1. As (C222_1): ML-r²SCAN + spin-orbit coupling hole-band spin splitting 14.13 meV
2. C12H22Br2MgN10O6 (P-1): ML-r²SCAN+rVV10 vibrational contribution to the free energy at 1000 K 20 meV per atom
3. Au4PtPd3Sc6La3Ca8 (P2_1/m): ML-r²SCAN elastic tensor component C66 20.4 GPa
4. Sn2CuK6O8 (P-1): ML-r²SCAN specific heat capacity at constant volume c_V (T = 298 K) 0.552 J g⁻¹ K⁻¹
5. ZnSi3Sn2F18 (P-1): ML-HSE06 estimated direct band gap 6.22 eV
6. NbYO4 (C2/c), at 300 kelvin: ML-r²SCAN off-diagonal contribution to lattice thermal conductivity in percent 9.3
7. AgPd2Sc (P4/mmm): ML-r²SCAN elastic tensor component C12 116 GPa
8. LaAsO4 (I4_1/amd): ML-r²SCAN shifted to the HSE06 gap photon energy at which the direct absorption coefficient reaches 1 μm⁻¹ 6.42 eV
9. Cd3Se2Cl2 (C2/m): ML-HSE06 estimated SOC-corrected band gap 2.26 eV
10. NpNiNa2Te4 (P2/m): ML-r²SCAN+rVV10 shifted to the HSE06 gap photon energy at which the direct absorption coefficient reaches 10 μm⁻¹ 1.38 eV
11. Pb2AgCl3 (Immm): ML-PBEsol net magnetic moment μ 0.000 μB/atom
12. amorphous In53Sn39Sb8 oxide: ML-r²SCAN+rVV10 (remark: a learned potential made the glass) cation coordination number (mean) 5.76
13. TaBrOF8 (Cmcm): ML-r²SCAN+rVV10 effective mass of electrons along the crystallographic c axis 5.0 m0
14. Ga3LaCaOS6 (Cmm2): ML-r²SCAN universal anisotropic index 0.264
15. Au10PtGa5InZn3 (P2_1/c): ML-r²SCAN real part of the dielectric function at 633 nm -19.8
16. MgGe2Se4 (Ama2): ML-r²SCAN+rVV10 energy separation between the two highest valence bands 0.447 eV